A fitted model's guesses for materials that may not exist (not first-principles results)

Within ML-r²SCAN+rVV10, tetragonal Ca3 Sn1 Te4 (space group P4/mmm, tetragonal) is found to have a shear modulus μ of 27.3 GPa.
Within ML-r²SCAN with HSE06 band edges, a Ho(Ca) center in triclinic Ca1 Ge2 O5 (space group P-1, triclinic) (remark: further charges may be stable; 4f levels left out) is found to have a (0/+) donor level above the valence band of 4.54 eV.
cubic Ca1 Ga3 Ni1 (space group Pm-3m, cubic) was studied in ML-r²SCAN, where its predicted band gap equals 0.00 eV.
Within ML-r²SCAN with HSE06 band edges, a V(Ag) center in triclinic Ag6 O2 S4 Se3 Si3 (space group P-1, triclinic) (in the growth that favours it most) (remark: further charges may be stable) is found to have a defect formation energy at mid-gap of -0.08 eV.
Within ML-r²SCAN, a titanium nitride electrode on amorphous alumina (remark: a learned potential made the glass; this method failed a lab check) is found to have an effective workfunction Φ_eff of 3.43 eV.
The Cu_Si–Si_Cu double antisite in tetragonal Cu1 Hf1 Si2 (space group P4/nmm, tetragonal) (charge: 0) was studied in ML-r²SCAN, where its total energy change on exchanging the positions of two nearby atoms equals 1.28 eV.
Within ML-r²SCAN, ZrTi4N (space group C2/c) is found to have a Drude plasma energy ħΩ_p of 2.12 eV.
Within ML-r²SCAN+rVV10 with HSE06 band edges, cubic SnF3(100) grown on cubic gallium antimonide (111)A is found to have a valence band offset (film relative to the substrate) of -3.18 eV.
An O(i) center in monoclinic B2 O4 V1 (space group P21/c, monoclinic) was studied in ML-r²SCAN with HSE06 band edges (remark: further charges may be stable), where its (0/+) donor level above the valence band equals 0.65 eV.
Within ML-r²SCAN with HSE06 band edges, a V(S) center in orthorhombic B4 Ca1 S7 (space group Pmn21, orthorhombic) (in the growth that favours it most) (remark: further charges may be stable) is found to have a defect formation energy at mid-gap of 2.55 eV.
Within ML-r²SCAN, monoclinic As14 Cd1 Sb2 Si8 Zn7 (space group P21/c, monoclinic) is found to have a r2SCAN-BTE orientationally averaged lattice thermal conductivity at 300 K in the isotopically pure limit of 5.0 W m⁻¹ K⁻¹.
Within ML-r²SCAN, amorphous SiO2/HfO2 with an oxide layer of 75% Al and 25% Ta (remark: a learned potential made the glass; this method failed a lab check; the HfO2 is largely crystalline) is found to have a threshold voltage shift of 0.147 V.
the interface of InPSb (Sb fraction 0.4375) with InPSb (Sb fraction 0.5625) on InAs(001) was studied in ML-HSE06 with spin–orbit coupling (remark: this method failed a lab check), where its valence band offset (first layer relative to the second layer) equals -0.16 eV.
Within ML-r²SCAN+rVV10, a pyroxene-type BiGaO3(001)/hexagonal BaAgSb(10-10) junction, fit 2 (remark: this method failed a lab check) is found to have a W_sep of 0.62 J/m2.
P-43m Cu3VS4(100) on I41/a SrAu2O4(110) was studied in ML-r²SCAN+rVV10 with HSE06 band edges, where its valence band offset (film relative to the substrate) equals 0.75 eV.
Within ML-GGA-PBEsol, a cubic Cu7 Rh16 Zr6(110) slab (space group Fm-3m, cubic) is found to have an E_surf of 2.25 J/m2.
Within ML-r²SCAN, Ag4Ga3Pt3 (space group P3m1) is found to have a shear modulus μ of 36.3 GPa.
Within ML-r²SCAN, largely disordered NiZr on amorphous ZrO2 (remark: a learned potential made the glass; this method failed a lab check) is found to have an effective workfunction Φ_eff of 3.64 eV.
CaGaSbPt2 (space group Amm2) was studied in ML-r²SCAN, where its bulk modulus B_0 equals 104 GPa.
Within ML-HSE06 with spin–orbit coupling, the interface of In0.125Ga0.875As0.125Sb0.875 with In0.25Al0.75As0.125Sb0.875 on GaAs(110) (remark: this method failed a lab check) is found to have a conduction band offset (second layer relative to the first layer) of -0.05 eV.
Within ML-r²SCAN, Ba7Mg2N6 (space group C2/m) (at 300 K) is found to have a k_L (no isotope scattering) of 1.09 W m⁻¹ K⁻¹.
a D03 triiron silicide (110)/cubic thallium bromide (110) junction, fit 2 was studied in ML-r²SCAN+rVV10 (remark: this method failed a lab check), where its W_sep equals 0.97 J/m2.
Within ML-r²SCAN+D3, melt-quenched amorphous SnGaS (atomic ratio Sn:Ga:S = 13:9:78) (remark: a learned potential made the glass) is found to have a formation energy of -0.20 eV per atom.
Within ML-r²SCAN, Fe in Ag at 500 K is found to have a free energy of grain boundary segregation of -0.10 eV.